Source of all values: a machine-learned model estimating the named method's output, not calculations or measurements. Some random noise has been added.

With ML-predicted HSE06, the pair binding energy (energy cost of separating the pair) for neutral defects for the complex formed by substitutional Zn and Pt in an interstitial position (Zn_Ge–Pt_i) in diamond-cubic Ge is 1.25 eV.
In ML-predicted HSE06, the pair binding energy for neutral pair from neutral constituents (isolated defects minus complex) associated with a P–Mn defect pair (P$_\text{Si}$–Mn$_\text{i}$) in zinc blende Si$_{0.5}$Ge$_{0.5}$ (modeled as an ordered alloy) is 0.73 eV.
The ML-predicted HSE06 trap binding energy (last interstitial only, all species neutral, positive if trapped) for the N_i defect attached to the dopant-decorated vacancy C3V in diamond-cubic Ge (Fd-3m) is 3.8 eV.
Result for Pt on Si's site next to interstitial S in diamond cubic Si (Fd-3m), ML-predicted HSE06 level, binding energy (> 0 is attractive) for neutral pair from neutral constituents: 1.31 eV.
System: the C$_{\mathrm{i}}$–Ta$_{\mathrm{Ge}}$ pair in zincblende SiGe (atomically ordered alloy); functional: ML-predicted HSE06; pair binding energy (neutral pair from neutral constituents, positive if bound): 3.3 eV.
ML-predicted HSE06 total cluster binding energy for a complex of one vacancy and two Si and one C on adjoining lattice sites in germanium (remark: all defects neutral): about -0.07 eV.
